C$_{10}$H$_{12}$Cl$_4$NaN$_2$ (#15) | ML-r2SCAN+rVV10 shifted to the HSE06 gap | real part of the complex refractive index at 589 nm: 1.85